crystal	method	remark	hole barrier from the first layer into the second [eV]
KSbO3/La0.5Bi0.5Al0.25Sc0.75O3 on BaSnO3(001)	an ML model of a dielectric-dependent hybrid+SOC	this method failed a lab check	-0.83